Surrogate-model predictions

Crystal  Space group  Case  Functional  Remark  Result
wurtzite AlN  -  Ca_Al-Mn_i pair  ML-estimated HSE06  shallow levels aren't counted  thermodynamic charge transition level (0/-1) from the valence band 3.87 eV
monoclinic ZrO2  -  As_O-Cr_i complex  surrogate HSE06  shallow levels aren't counted  +2/+1 level, VBM-referenced 2.22 eV
zinc-blende ZnSe  F-43m  nearest-neighbor pair of niobium substituting for zinc and substitutional carbon on the zinc sublattice  ML-predicted HSE06  shallow levels aren't counted  transition level above valence band (0/-1) 1.85 eV
cubic Y2O3  Ia-3  S_O substitution beside substitutional calcium on the yttrium sublattice  surrogate HSE06  shallow levels aren't counted  ε(+1/-1) − E_V 2.12 eV
cubic Sc2O3  Ia-3  arsenic at an oxygen site next to iron on the scandium site  ML-HSE06  shallow levels aren't counted  thermodynamic -2/-3 level above the valence band 5.7 eV
β-Ga2O3  -  Zn occupying one Ga site with Re at a site normally held by Ga as its nearest neighbour  ML-HSE06  shallow levels aren't counted  ε(+3/+2) above the valence band maximum 1.28 eV
c-BN  -  Mo_B-V_B pair  ML-estimated HSE06  shallow levels aren't counted  ε(+1/0) − E_V 1.62 eV
zinc-blende CdTe  F-43m  C_Cd-Cl_Te pair  ML-HSE06  shallow levels aren't counted  ε(+3/+1) referenced to the valence band edge 0.4 eV
zinc-blende SiGe  -  complex of carbon substituting for silicon and a sodium atom at an interstitial site, an ordered alloy  ML-HSE06  shallow levels aren't counted  ε(+1/-1) referenced to the valence band edge 1.05 eV
4H-SiC  -  Si vacancy beside Ge in place of one C atom  estimated HSE06  shallow levels aren't counted  E(-1/-2) − E_VBM 2.34 eV
wurtzite ZnO  -  extra Cu atom between lattice sites with As at a site normally held by Zn as its nearest neighbour  ML-predicted HSE06  shallow levels aren't counted  ε(+4/+2) above the valence band maximum 0.75 eV
corundum (Al2O3)  -  Sn_Al-Y_Al pair  ML-predicted HSE06  shallow levels aren't counted  E(+1/-1) − E_VBM 5.73 eV
α-quartz GeO2  -  Ag on Ge's site next to interstitial Fe  estimated HSE06  shallow levels aren't counted  ε(-1/-2) − E_V 3.46 eV
bixbyite In2O3  -  F_O-C_i complex  ML-estimated HSE06  shallow levels aren't counted  transition level above valence band (+3/+1) 1.98 eV
cuprite Cu2O  -  vacancy on the Cu sublattice paired with S occupying one O site at nearest-neighbour distance  surrogate HSE06  shallow levels aren't counted  0/-1 charge-state transition energy above the VBM 1.14 eV
wurtzite GaN  -  Y on Ga's site next to a vacancy of Ga  ML-HSE06  shallow levels aren't counted  0/-1 ionization level above the VBM 1.46 eV